{"compound": "amorphous As70Se23Te7", "method": "ML-r2SCAN+rVV10", "remark": "a learned potential made the glass", "density [g/cm³]": 4.73}